Calculated results with some random noise added

Task: estimate the approximate HSE06 hybrid DFT result for the lithium–lithium complex (LiGa–LiGa) in wurtzite GaN (remark: the host may rearrange around Li_Ga–Li_Ga(-1)).
Answer: (-/3-) defect level above the top of the valence band 1.35 eV

Q: What does approximate HSE06 hybrid DFT give for the boron–arsenic complex (BC–AsC) in diamond (C)?
A: The E_bind ((As_C-B_C)× formed from As_C• + B_C′, energy released on pairing) is 1.14 eV.

Task: estimate the approximate HSE06 hybrid DFT result for the germanium–carbon complex (GeAl–CO) in corundum (Al2O3).
Answer: E_bind ((C_O-Ge_Al)• formed from C_O× + Ge_Al•, energy released on pairing) 1.13 eV

Q: What does approximate HSE06 hybrid DFT give for the nitrogen–magnesium complex (NO–MgHf) in monoclinic HfO2?
A: The (0/3-) defect level above the top of the valence band is 2.38 eV.